Q: What does ML-r2SCAN+rVV10 with HSE06 band edges give for Pm-3m LaPd3(111) on R3m InGaZnO4(11-20) (remark: this method failed a lab check)?
A: The Ec − EF at the interface is 0.09 eV.

Task: estimate the ML-r2SCAN+rVV10 with HSE06 band edges result for Fdd2 Y3Ge5(011) on F-43m SiC(110) (remark: this method failed a lab check).
Answer: Ec − EF at the interface 0.57 eV

Task: estimate the ML-r2SCAN+rVV10 with HSE06 band edges result for hexagonal WN(10-10)/cubic BaS(100), coincidence cell 2 (remark: this method failed a lab check).
Answer: Ec − EF at the interface 1.66 eV

Q: What does ML-r2SCAN+rVV10 with HSE06 band edges give for hexagonal Ru(0001)/monoclinic SrBi2O4(100) (remark: this method failed a lab check)?
A: The Ec − EF at the interface is 0.91 eV.

Task: estimate the ML-r2SCAN+rVV10 with HSE06 band edges result for Cmcm TiSi2(021) on P21/c LaVO4(010) (remark: this method failed a lab check).
Answer: Ec − EF at the interface 0.71 eV

Q: What does ML-r2SCAN+rVV10 with HSE06 band edges give for orthorhombic Ru2Si(001)/Ho2Se2Te(01-11) (P-3m1) (remark: this method failed a lab check; 4f levels left out)?
A: The Ec − EF at the interface is 0.63 eV.

Task: estimate the ML-r2SCAN+rVV10 with HSE06 band edges result for Cu3Au-type VIr3(100)/hexagonal MnTe(10-10), coincidence cell 3 (remark: this method failed a lab check).
Answer: Ec − EF at the interface 1.04 eV

Task: estimate the ML-r2SCAN+rVV10 with HSE06 band edges result for Fm-3m Pt(100) on Cm ScGa3N4(010) [wurtzite (11-20)] (remark: this method failed a lab check).
Answer: Ec − EF at the interface 1.62 eV

Task: estimate the ML-r2SCAN+rVV10 with HSE06 band edges result for CsCl-type VTc(100)/tetragonal LaOCl(001) (remark: this method failed a lab check).
Answer: Ec − EF at the interface 1.26 eV

Task: estimate the ML-r2SCAN+rVV10 with HSE06 band edges result for hexagonal Pr(0001)/tetragonal SnO2(100) (remark: this method failed a lab check; 4f levels left out).
Answer: Ec − EF at the interface -0.75 eV

Q: What does ML-r2SCAN+rVV10 with HSE06 band edges give for orthorhombic V3B4(001)/cubic SrTiO3(100) (remark: this method failed a lab check)?
A: The Ec − EF at the interface is 0.36 eV.

Task: estimate the ML-r2SCAN+rVV10 with HSE06 band edges result for antifluorite Rh2P(111)/cubic PbSe(111) (remark: this method failed a lab check).
Answer: Ec − EF at the interface -0.06 eV

Q: What does ML-r2SCAN+rVV10 with HSE06 band edges give for P-6m2 WC(10-10) on I41/amd YPO4(100), fit 3 (remark: this method failed a lab check)?
A: The Ec − EF at the interface is 4.20 eV.

Q: What does ML-r2SCAN+rVV10 with HSE06 band edges give for cubic TiC(100)/B1 LiF(100) (remark: this method failed a lab check)?
A: The Ec − EF at the interface is 5.58 eV.

Q: What does ML-r2SCAN+rVV10 with HSE06 band edges give for fcc Cu(110)/rhombohedral NiCl2(0001) (remark: this method failed a lab check)?
A: The Ec − EF at the interface is 1.18 eV.

Q: What does ML-r2SCAN+rVV10 with HSE06 band edges give for orthorhombic Pd3B(001)/trigonal BeF2(10-11) (remark: this method failed a lab check)?
A: The Ec − EF at the interface is 4.00 eV.

Q: What does ML-r2SCAN+rVV10 with HSE06 band edges give for body-centered cubic V(110)/orthorhombic SrSi6N8(010) (remark: this method failed a lab check)?
A: The Ec − EF at the interface is 1.80 eV.

Q: What does ML-r2SCAN+rVV10 with HSE06 band edges give for P63/mmc CuS(0001) on Fm-3m PbSe(110) (remark: this method failed a lab check)?
A: The Ec − EF at the interface is -0.43 eV.

Q: What does ML-r2SCAN+rVV10 with HSE06 band edges give for tetragonal WSi2(110)/wolframite-type InNbO4(110) (remark: this method failed a lab check)?
A: The Ec − EF at the interface is 1.13 eV.

Q: What does ML-r2SCAN+rVV10 with HSE06 band edges give for rhombohedral Sb(0001)/pyrochlore Gd2Ti2O7(100) (remark: this method failed a lab check; 4f levels left out)?
A: The Ec − EF at the interface is 1.09 eV.

Task: estimate the ML-r2SCAN+rVV10 with HSE06 band edges result for Fm-3m Pd(110) on P-43m Cu3TaS4(110) (remark: this method failed a lab check).
Answer: Ec − EF at the interface 1.55 eV

Task: estimate the ML-r2SCAN+rVV10 with HSE06 band edges result for cubic LaPd3(110)/hexagonal Ba4Ta2O9(0001) (remark: this method failed a lab check).
Answer: Ec − EF at the interface 1.49 eV

Q: What does ML-r2SCAN+rVV10 with HSE06 band edges give for R-3m Bi(0001) on F-43m ZnS(100), fit 2 (remark: this method failed a lab check)?
A: The Ec − EF at the interface is 1.93 eV.

Q: What does ML-r2SCAN+rVV10 with HSE06 band edges give for Fm-3m LaS(100) on Fm-3m ZrO2(111) (remark: this method failed a lab check)?
A: The Ec − EF at the interface is 0.29 eV.

Task: estimate the ML-r2SCAN+rVV10 with HSE06 band edges result for 3C-Ag(100)/palmierite-type Ba3P2O8(0001) (remark: this method failed a lab check).
Answer: Ec − EF at the interface 4.63 eV

Q: What does ML-r2SCAN+rVV10 with HSE06 band edges give for cubic La(100)/tetragonal Bi2O2Se(112) (remark: this method failed a lab check)?
A: The Ec − EF at the interface is -0.63 eV.

Task: estimate the ML-r2SCAN+rVV10 with HSE06 band edges result for orthorhombic ScGe2(010)/monoclinic Cu2GeSe3(010) (remark: this method failed a lab check).
Answer: Ec − EF at the interface -0.10 eV

Q: What does ML-r2SCAN+rVV10 with HSE06 band edges give for Fe2P-type Pd2Si(11-21)/hexagonal MoS2(0001) (remark: this method failed a lab check)?
A: The Ec − EF at the interface is 0.53 eV.

Task: estimate the ML-r2SCAN+rVV10 with HSE06 band edges result for orthorhombic Ni2Si(100)/tetragonal AgGaS2(110), coincidence cell 4 (remark: this method failed a lab check).
Answer: Ec − EF at the interface 0.94 eV

Q: What does ML-r2SCAN+rVV10 with HSE06 band edges give for P4/nmm HfSiS(001) on Fd-3m CoAl2O4(110) (remark: this method failed a lab check)?
A: The Ec − EF at the interface is 2.46 eV.

Q: What does ML-r2SCAN+rVV10 with HSE06 band edges give for monoclinic ZrTe3(10-1)/tetragonal Y2Ge2O7(101) (remark: this method failed a lab check)?
A: The Ec − EF at the interface is 1.82 eV.

Q: What does ML-r2SCAN+rVV10 with HSE06 band edges give for TaN(10-11) (P-62m)/orthorhombic InPO4(011) (remark: this method failed a lab check)?
A: The Ec − EF at the interface is 1.07 eV.